Estimated by a model fitted to DFT

ScAl₃ (110) on a Zr₅Ge₃ (101̄0) substrate; ML-r2SCAN+rVV10; work of separation (WoS) 3.2 J/m^2
Rh (111)/C54-type TiSi₂ (001) stack; ML-r2SCAN+rVV10 (remark: this method has passed no lab check, and failed one on pairs that react); interfacial cleavage energy 5 J/m^2